Compound  Space group  System  Functional  Activation barrier for hopping [eV]
PbCdO3  C2/c  Cd vacancy diffusion, ion charge: 2, path: the easiest  ML-HSE06 on a learned potential's paths  1.4
Ra2Bi2O5  P21/c  Ra migration by the vacancy mechanism, charge: 2, path: the easiest  ML-HSE06 on a learned potential's paths  1.0
Bi3YO6  Ia-3  Bi migration by the vacancy mechanism, charge: 3, path: the easiest  ML-HSE06 on a learned potential's paths  1.5
RuK4O5  C2  O vacancy diffusion, ion charge: -2, path: the easiest  ML-r2SCAN on a learned potential's paths  0.8